Surrogate-model predictions for materials that may not exist (not simulated directly).

Within ML-r²SCAN, Hf₄TiV₆Ga₃C₆ (R3̄m) is found to have a K_0 of 187 GPa. Within ML-r²SCAN, ZrNb2Si2 (P4/mbm) is found to have a G-modulus of 124 GPa. Within ML-r²SCAN, RbLiSn (Cmcm) is found to have a G-modulus of 7 GPa. amorphous Ge₃₅Si₂₅Se₄₀ (at.%) was studied in ML-r2SCAN with HSE06's shift (remark: a learned potential made the glass; this method failed a lab check), where its predicted band gap energy by the Tauc method equals 1.0 eV. Within ML-r2SCAN+rVV10, ordered LaSe₀.₂S₀.₈ (Immm) is found to have a G-modulus of 40 GPa. Within ML-r²SCAN, Au₃Cu on a-Al₂O₃ (remark: a learned potential made the glass) is found to have a work of separation W_sep without relaxation of 0.7 J m⁻². A dilute Sb solute in bcc tantalum was studied in ML-r²SCAN, where its ΔH_sol (elemental solute reference) equals -0.5 eV. Li₂Mn₃F₈ (P1̄) was studied in ML-HSE06, where its electronic dielectric constant equals 2.1.